Rough figures, taken from calculations and perturbed at random

* α-Al2O3, Ga_Al substitution next to a H atom at an interstitial site: approximate HSE06 (remark: Ga_Al–H_i(-3) has rearranged away from the named sites; some electrons of Ga_Al–H_i(-3) may be the host's own; some electrons of Ga_Al(-2) may be the host's own) binding energy with the Fermi level at the conduction band's bottom -0.31 eV
* monoclinic HfO2, one Nb atom in place of a host Hf atom adjacent to the V_O defect: approximate HSE06 binding energy of the complex formed via Nb_Hf(0) + v_O(0) → Nb_Hf–v_O(0) 0.57 eV